Surrogate-model predictions

- monoclinic HfO2 (P21/c, no. 14), Sn_Hf-N_O pair: estimated HSE06 (remark: shallow levels aren't counted) E(−1/−3) - E_VBM 4.99 eV
- wurtzite AlN (P63mc), Ti on Al's site next to interstitial Fe: ML-HSE06 (remark: shallow levels aren't counted) E(+3/+2) - E_VBM 0.5 eV
- rhombohedral perovskite LaAlO3, Sc_Al-Mn_Al pair: ML-HSE06 (remark: shallow levels aren't counted) E(+2/+1) - E_VBM 0.78 eV
- h-BN, Cl_N-C_B pair: estimated HSE06 (remark: shallow levels aren't counted) E(+1/−1) - E_VBM 4.58 eV
- anatase TiO2 (I41/amd, no. 141), P_O-Mg_Ti pair: ML-estimated HSE06 (remark: shallow levels aren't counted) E(+1/−3) - E_VBM 2.96 eV
- alpha-quartz SiO2, Cu_i-K_Si pair: ML-estimated HSE06 (remark: shallow levels aren't counted) E(−1/−2) - E_VBM 3.92 eV
- Si-I, Sc_Si-N_Si pair: ML-predicted HSE06 (remark: shallow levels aren't counted) E(0/−1) - E_VBM 1.03 eV
- sapphire (Al2O3), N_O-Ga_Al pair: ML-HSE06 (remark: shallow levels aren't counted) E(−1/−3) - E_VBM 8.05 eV
- 3C-SiC (F-43m, no. 216), Pt_C-Cl_C pair: ML-HSE06 (remark: shallow levels aren't counted) E(+2/+1) - E_VBM 1.1 eV